Rough figures, taken from calculations and perturbed at random

Q: What does approximate HSE06 give for Au occupying one Si site in the first coordination shell of interstitial F in diamond cubic Si in Fd-3m?
A: The binding energy (positive if they attract) (Au_Si(+1) + F_i(+1) → Au_Si–F_i(+2)) is 0.55 eV.

Q: What does approximate HSE06 give for the 1NN complex of one Lu atom in place of a host Hf atom with Y on the Hf sublattice in monoclinic HfO2 (remark: the host may rearrange around Lu_Hf–Y_Hf(+1))?
A: The transition level above valence band (+1/0) is 0.21 eV.

Task: estimate the approximate HSE06 result for a complex of substitutional La on the Zr site and Al occupying one Zr site at nearest-neighbour separation in monoclinic ZrO2 (remark: the host may rearrange around Al_Zr–La_Zr(0)).
Answer: binding energy (positive if they attract) (between neutral defects) 2.14 eV

Task: estimate the approximate HSE06 result for Al on Si's site next to Mg on Si's site in β-Si3N4.
Answer: binding energy with the Fermi level at mid-gap -1.62 eV

Task: estimate the approximate r2SCAN result for Zr on interstitial sites in the +2 charge state in GaN (wurtzite).
Answer: energy barrier for diffusion (excluding formation) (within the (0 0 1) plane) 2.23 eV

Q: What does approximate HSE06 give for Hf substituting for Si adjacent to one C atom in place of a host O atom in α-quartz SiO2 (remark: C_O–Hf_Si(+2) may not be converged; C_O–Hf_Si(+1) may not be converged; the host may rearrange around C_O–Hf_Si(+1); the host may rearrange around C_O–Hf_Si(+2))?
A: The ε(+2/+1) above the valence band maximum is 2.48 eV.

Q: What does approximate HSE06 give for Si substituting for Al paired with a Zn_Al substitution in α-Al2O3?
A: The binding energy for Si_Al(+1) + Zn_Al(-1) → Si_Al–Zn_Al(0) is 0.84 eV.

Task: estimate the approximate HSE06 result for F on O's site next to Si on Hf's site in HfZrO4 in Pc (an ordered alloy).
Answer: +1/-1 level relative to the VBM 4.95 eV

Q: What does approximate r2SCAN give for diffusing Cr interstitials in charge state +1 in 4H-SiC (unpaired electrons: 1) (remark: If the spin changes on the way, to 3 unpaired electrons, the barrier in r2SCAN could be as low as 3.01 eV; If the spin changes on the way, to 3 unpaired electrons, the barrier in HSE06 could be as low as 3.01 eV; If the spin changes on the way, to 5 unpaired electrons, the barrier in r2SCAN in the smaller cell could be as low as 3.12 eV)?
A: The migration barrier (within the (0 0 1) plane) is 3.38 eV.

Q: What does approximate HSE06 give for the nearest-neighbour configuration of one Ag atom in place of a host Zn atom and a single Zn vacancy in wurtzite ZnO?
A: The complex binding energy for total charge 0 is 1 eV.

Task: estimate the approximate HSE06 result for N occupying one S site as a nearest neighbour of the S vacancy in bulk 2H-WS2 (remark: N_S–v_S(-2) has its parts in two layers).
Answer: thermodynamic charge transition level (-1/-2) from the valence band 1.36 eV

Task: estimate the approximate HSE06 result for the Ga_Mg-Sc_Mg pair in MgO in Fm-3m.
Answer: transition level above valence band (0/-1) 6.34 eV